Estimates, from a fitted model

Columns: ML-estimated thermal conductivity κ [W/mK]; ML-estimated characteristic Debye temperature [kelvin]; ML-estimated bulk modulus B [GPa]
ordered Li1.5Na0.5Se = 3.34 343 32.6
ZnCu4Ge2Te7 = 2.46 223 53
Li4HgTe2 (lithium mercury telluride) = 1.18 208 27.1
Ba3Ir2O7 (barium iridium oxide) = 2.26 300 122
Li2PdSe2 (lithium palladium selenide) = 2.16 225 42.4
KSbTe2 = 0.80 163 24.1
Ba3Zr2O7 (barium zirconium oxide) = 2.33 456 130
AuS2 (gold sulfide) = 7.0 194 34.5
Te0.99Se0.01 = 1.73 152 19.3
RbAgSe = 0.88 176 28.1
C2/c KSc(WO4)2 = 2.91 330 98
Ga4Zn2Fe2Te11 = 1.91 202 35.8
Gd2Te3Ag24Sn3S18 = 0.260 166 52
Tl2CoP2O7 = 1.32 271 45.2
TlBiO2 (thallium bismuth oxide) = 1.86 157 27.7
Ti0.7Nb0.3N (titanium niobium nitride) = 45.6 739 295
Nd2Ge2O7 (neodymium pyrogermanate) = 2.21 435 133
BeGa1.977Cr0.023O4 (beryllium gallium chromium oxide) = 11.6 666 209
K3Be2SbO6 = 2.24 442 73
Eu0.4La0.6O0.96 (europium lanthanum oxide) = 8.0 339 112
Sc6Se2S = 4.61 360 81
Ca3.9Tb0.1Sb3 = 1.00 232 43.8
K2CdSi3Te8 = 0.62 147 17.9
BaBr0.5F1.5 = 2.02 251 50.1